A fitted model's guesses for known or invented materials

We ran ML-r2SCAN on the (001) surface of YPd2Mn6Au4 in Immm and found that its hydrogen adsorption energy calculated with the r²SCAN functional is -0.41 eV.
When NiTbSi₂ in #63 is calculated with ML-r2SCAN, the room-temperature resistivity is 17.9 micro-ohm cm.
We ran ML-r2SCAN+rVV10 on a-Ge₂₀Sb₁₈Te₂₂Se₄₀ (remark: a learned potential made the glass) and found that its tensile modulus is 19.1 GPa.
We ran ML-r2SCAN on Sn₉Cu₈Ga₃La₄ in #12 and found that its ω_p is 3.35 eV.
When a-Ge₄₄Se₄₅S₁₁ is calculated with ML-r2SCAN+rVV10 (remark: a learned potential made the glass), the tensile modulus is 26.0 GPa.
We ran ML-r2SCAN with HSE06 band edges on an In vacancy defect in ordered Ho₂InAs₁.₅P₁.₅ in #6 (growth conditions giving the lowest defect formation energy) (remark: further charges may be stable) and found that its midgap formation energy is 2.02 eV.
When CsMo(SO4)2 in P-3 is calculated with ML-r2SCAN+U (remark: without LO-TO splitting), the ω_max(Γ) is 1260 cm⁻¹.
We ran ML-r2SCAN on Ta2AlCu2NiPPt in F-43m and found that its predicted VBM–CBM gap is 0.00 eV.